Predictions of a model fitted to DFT for known or invented materials (not simulated directly).

Formula & Theory & Remark & Result \\
\hline
amorphous Si92B8 oxynitride with 37% N & ML-r2SCAN with HSE06's shift & a learned potential made the glass; this method failed a lab check & predicted Tauc-plot optical bandgap 5.31 eV \\
a-Co₅₆P₂₄Al₂₀ & ML-r2SCAN & a learned potential made the glass; the modulus is about 15% above a fully relaxed glass's & modulus of elasticity 176 GPa \\